Estimates for ideal, clean interfaces

the FePt(001)/PtGe$_{2}$(110) interface was studied in estimated r2SCAN+rVV10, where its work of separation equals 3.43 J/m².
the Zr$_{2}$Si(101)/ScGe(111) interface was studied in estimated r2SCAN+rVV10, where its work of separation equals 3.07 J/m².
Pnma TiB(001) on Pm-3n V3Sn(100) was studied in estimated r2SCAN+rVV10, where its work of separation equals 4.43 J/m².
Within estimated r2SCAN+rVV10, the V$_{5}$Si$_{3}$(101)/LaZn$_{5}$(11$\bar{2}$1) interface is found to have a work of separation of 3.5 J/m².
the BaAgP(0001)/BiO$_{2}$(111) interface was studied in estimated r2SCAN+rVV10, where its work of separation equals 1.71 J/m².
Fd-3m MgCu2(111) on R-3m RbLaSe2(10-14) was studied in estimated r2SCAN+rVV10 (remark: this method failed a lab check: work of separation), where its work of separation equals 0.96 J/m².
the TiS$_{3}$(001)/rhombohedral CuAlO$_{2}$(01$\bar{1}$2) interface was studied in estimated r2SCAN+rVV10, where its work of separation equals 0.4 J/m².
Within estimated r2SCAN+rVV10, the In(101)/RbSmS$_{2}$(10$\bar{1}$4) interface (remark: this method failed a lab check: work of separation) is found to have a work of separation of 0.59 J/m².
Within estimated r2SCAN+rVV10, the Rb$_{2}$PtS$_{2}$(013)/CuAlSe$_{2}$(110) interface is found to have a work of separation of 0.62 J/m².
Within estimated r2SCAN+rVV10, the PrCd(111)/YMg(110) interface is found to have a work of separation of 1.78 J/m².
Within estimated r2SCAN+rVV10, the Ni$_{3}$C(01$\bar{1}$2)/PtCoO$_{2}$(01$\bar{1}$2) interface is found to have a work of separation of 2.74 J/m².
Within estimated r2SCAN+rVV10, Pnnm Zr2Se(100) on Fm-3m Ir(111) is found to have a work of separation of 3.34 J/m².
Within estimated r2SCAN+rVV10, the MnPt(110)/Pr$_{2}$O$_{2}$Te(101) interface (remark: this method failed a lab check: work of separation) is found to have a work of separation of 1.2 J/m².
Within estimated r2SCAN+rVV10, Pm-3m CsCl(100) on Pm-3m SrTiO3(100) is found to have a work of separation of 0.47 J/m².
Within estimated r2SCAN+rVV10, the Nb$_{3}$Pt(110)/TlCl(100) interface (remark: this method failed a lab check: work of separation) is found to have a work of separation of 1.44 J/m².
Within estimated r2SCAN+rVV10, the Ta$_{5}$N$_{6}$(10$\bar{1}$0)/SiO$_{2}$(001) (P4$_{1}$2$_{1}$2) interface (remark: this method failed a lab check: work of separation) is found to have a work of separation of 3.17 J/m².
Within estimated r2SCAN+rVV10, the Zr$_{2}$InN(10$\bar{1}$0)/fcc Co(111) interface is found to have a work of separation of 2.24 J/m².
the MgB$_{2}$(10$\bar{1}$0)/KAlF$_{4}$(102) interface was studied in estimated r2SCAN+rVV10 (remark: this method failed a lab check: work of separation), where its work of separation equals 0.61 J/m².
Within estimated r2SCAN+rVV10, the Pt$_{2}$Si(101)/ThSe(100) interface is found to have a work of separation of 2.37 J/m².
Pnma Pt2Ge3(001) on Cmc21 Cs2S3(110) was studied in estimated r2SCAN+rVV10 (remark: this method failed a lab check: work of separation), where its work of separation equals 0.58 J/m².
Within estimated r2SCAN+rVV10, the Ni$_{3}$Sn$_{4}$(100)/KTbS$_{2}$(0001) interface (remark: this method failed a lab check: work of separation) is found to have a work of separation of 0.45 J/m².
Within estimated r2SCAN+rVV10, the Ir(100)/Rb$_{2}$Te(111) interface (remark: this method failed a lab check: work of separation) is found to have a work of separation of 1.23 J/m².
Within estimated r2SCAN+rVV10, the TaIr$_{3}$(100)/LaCu$_{2}$(10$\bar{1}$1) interface is found to have a work of separation of 3.79 J/m².
the Cu(100)/Li$_{2}$Se(111) interface was studied in estimated r2SCAN+rVV10 (remark: this method failed a lab check: work of separation), where its work of separation equals 0.74 J/m².
the SrMg(111)/Ba$_{2}$OTe(001) interface was studied in estimated r2SCAN+rVV10 (remark: this method failed a lab check: work of separation), where its work of separation equals 0.53 J/m².
the ZnSnP$_{2}$(110)/InGaP$_{2}$(112) [zincblende (110)] interface was studied in estimated r2SCAN+rVV10, where its work of separation equals 1.87 J/m².
Within estimated r2SCAN+rVV10, the MnPt(110)/cubic HfO$_{2}$(110) interface (remark: this method failed a lab check: work of separation) is found to have a work of separation of 1.75 J/m².
Within estimated r2SCAN+rVV10, the CuGaS$_{2}$(101)/BaSiF$_{6}$(11$\bar{2}$0) interface is found to have a work of separation of 0.25 J/m².
Within estimated r2SCAN+rVV10, Fm-3m LaSb(100) on I-42d CuBS2(103) (remark: this method failed a lab check: work of separation) is found to have a work of separation of 0.97 J/m².
the LiTl(110)/YPt$_{3}$(100) interface was studied in estimated r2SCAN+rVV10, where its work of separation equals 3 J/m².
Within estimated r2SCAN+rVV10, the CoPt(001)/bcc W(110) interface is found to have a work of separation of 6.08 J/m².
Within estimated r2SCAN+rVV10, the Al(111)/CuAlTe$_{2}$(110) interface (remark: this method failed a lab check: work of separation) is found to have a work of separation of 0.74 J/m².